ML estimates for known or invented materials (not first-principles results):

With ML-DFT (r2SCAN), we obtain for CoNi₂Ir₂PtRh₂ (R3) an imaginary part of the dielectric constant at a wavelength of 633 nm of 35.2.